A fitted model's guesses for real and hypothetical materials (not simulated directly)

[ML-r2SCAN meta-GGA] Ca2Co3Si in #166: bulk modulus = 86 GPa
[ML-r2SCAN meta-GGA] YScGa3 in #63: bulk modulus = 82 GPa